Machine-learning estimates for real and hypothetical materials.

crystal	space group	case	functional	remark	E(0/1−) - E<sub>VBM</sub> [eV]
CdTe	P6422	Li on Cd's site	ML-r2SCAN+rVV10 with HSE06 band edges	further charges may be stable	0.0
NaScGa2GeS7	P-1	N on S's site	ML-DFT-HSE06	further charges may be stable	0.7
Ba3In2P4	C2/c	Na on Ba's site	ML-DFT-HSE06	further charges may be stable	0.0
magnesium oxide	-	cobalt-on-magnesium substitution (Co<sub>Mg</sub>)	ML-DFT-r2SCAN	further charges may be stable	5.1
rhombohedral Ga<sub>4</sub>MgSb<sub>4</sub>Se	R3m	antimony vacancy (V<sub>Sb</sub>)	ML-DFT-HSE06	further charges may be stable	0.3
rhombohedral neptunium zinc arsenide NpZn<sub>3</sub>As<sub>3</sub>	R-3	arsenic vacancy (V<sub>As</sub>)	ML-DD-RSH-CAM	further charges may be stable	0.5
monoclinic Sn<sub>6</sub>GeF<sub>16</sub>	C2/c	hydrogen in an interstitial position (H<sub>i</sub>)	ML-r2SCAN+rVV10 with HSE06 band edges	further charges may be stable	2.8
hexagonal lithium niobite	P6<sub>3</sub>/mmc	chlorine-on-oxygen substitution (Cl<sub>O</sub>)	ML-DFT-HSE06	further charges may be stable	2.0
Ag2CdSnSe3S	Cm	N on S's site	ML-DD-RSH-CAM	further charges may be stable	0.6
monoclinic barium palladium sulfide BaPd<sub>2</sub>S<sub>4</sub>	P2<sub>1</sub>/m	bismuth-on-sulfur substitution (Bi<sub>S</sub>)	ML-DFT-HSE06	further charges may be stable	1.1
rhombohedral Zn<sub>3</sub>Cu<sub>6</sub>As<sub>4</sub>S<sub>12</sub>	R3	lithium-on-zinc substitution (Li<sub>Zn</sub>)	ML-r2SCAN with HSE06 band edges	further charges may be stable	0.0
orthorhombic dysprosium scandium sulfide DyScS<sub>3</sub>	Pnma	zirconium-on-dysprosium substitution (Zr<sub>Dy</sub>)	ML-r2SCAN with HSE06 band edges	further charges may be stable; 4f levels left out	2.4
triclinic lithium dimolybdate	P-1	lithium vacancy (V<sub>Li</sub>)	ML-r2SCAN with HSE06 band edges	further charges may be stable	1.5
rhombohedral Be<sub>5</sub>Mg<sub>10</sub>Sb<sub>2</sub>Te<sub>6</sub>Se<sub>8</sub>	R3m	tellurium-on-magnesium antisite defect (Te<sub>Mg</sub>)	ML-r2SCAN+rVV10 with HSE06 band edges	further charges may be stable	0.9
trigonal In<sub>3</sub>Nd<sub>4</sub>Si<sub>3</sub>Se<sub>9</sub>O<sub>6</sub>	P-31m	nitrogen-on-selenium substitution (N<sub>Se</sub>)	ML-DD-RSH-CAM	further charges may be stable; 4f levels left out	0.9
monoclinic Na<sub>3</sub>BAs<sub>2</sub>	P2<sub>1</sub>/c	arsenic vacancy (V<sub>As</sub>)	ML-DD-RSH-CAM	further charges may be stable	2.5
monoclinic AuGeAs	C2	silicon-on-arsenic substitution (Si<sub>As</sub>)	ML-DFT-HSE06	further charges may be stable	0.0
monoclinic yttrium scandium selenide YScSe<sub>3</sub>	C2/m	magnesium-on-yttrium substitution (Mg<sub>Y</sub>)	ML-DD-RSH-CAM	further charges may be stable	0.1
triclinic SbAsSe<sub>4</sub>	P-1	selenium vacancy (V<sub>Se</sub>)	ML-DD-RSH-CAM	further charges may be stable	1.5
trigonal CdHoLiP₂	P3m1, trigonal	carbon on the phosphorus site	ML-DFT-HSE06	further charges may be stable; 4f levels left out	0.0
tetragonal ordered Cd<sub>0.75</sub>Hg<sub>0.25</sub>Te	I-42m	phosphorus-on-tellurium substitution (P<sub>Te</sub>)	ML-DFT-HSE06	further charges may be stable	0.0
tetragonal ordered Ga<sub>0.75</sub>Al<sub>0.25</sub>P	I-42m	germanium-on-phosphorus substitution (Ge<sub>P</sub>)	ML-DFT-HSE06	further charges may be stable	0.5
SrPtTeO6	P312	Pt on Sr's site	ML-r2SCAN with HSE06 band edges	further charges may be stable	2.9
cubic ordered GaSb<sub>0.125</sub>As<sub>0.875</sub>	F-43m	molybdenum-on-arsenic substitution (Mo<sub>As</sub>)	ML-DFT-HSE06	further charges may be stable	0.5
orthorhombic PtGeSe	Pca2<sub>1</sub>	nitrogen-on-selenium substitution (N<sub>Se</sub>)	ML-r2SCAN with HSE06 band edges	further charges may be stable	0.5
MgTiIrAl	F-43m	Ni on Al's site	ML-DFT-HSE06	further charges may be stable	0.1
tetragonal rubidium magnesium aluminum telluride RbMg<sub>2</sub>AlTe<sub>4</sub>	I-42m	rubidium vacancy (V<sub>Rb</sub>)	ML-r2SCAN+rVV10 with HSE06 band edges	further charges may be stable	0.4
tetragonal strontium lanthanum aluminum oxide SrLa<sub>2</sub>Al<sub>2</sub>O<sub>7</sub>	I4/mmm	nitrogen-on-oxygen substitution (N<sub>O</sub>)	ML-DFT-HSE06	further charges may be stable	1.8
tetragonal CdAg<sub>2</sub>SiTe<sub>4</sub>	I-42m	lithium-on-cadmium substitution (Li<sub>Cd</sub>)	ML-DD-RSH-CAM	further charges may be stable	0.0
trigonal ordered MgTe<sub>0.2</sub>Se<sub>0.6</sub>S<sub>0.2</sub>	P3m1	tellurium vacancy (V<sub>Te</sub>)	ML-DFT-HSE06	further charges may be stable	1.8
monoclinic TeAlS<sub>2</sub>	Cc	indium-on-aluminum substitution (In<sub>Al</sub>)	ML-r2SCAN with HSE06 band edges	further charges may be stable	1.2
LaSbS3	Pna21	S on Sb's site	ML-DFT-HSE06	further charges may be stable	0.5